Neural-network predictions for possibly hypothetical materials:

Compound & Theory & Remark & Schottky barrier to the conduction band [eV] \\
\hline
CaSi/AlSb(001) stack & ML-r2SCAN with HSE06 band edges & this method failed a lab check & 0.7 \\
Na on F-terminated diamond(111) & ML-r2SCAN with HSE06 band edges & this method failed a lab check & 0.4 \\
MoB/GaN(000$\bar{1}$) stack & ML-r2SCAN with HSE06 band edges & this method failed a lab check & 0.4 \\
Ta$_2$Si/β-Ga$_2$O$_3$($\bar{2}$01) stack & ML-r2SCAN with HSE06 band edges & this method failed a lab check & -0.2 \\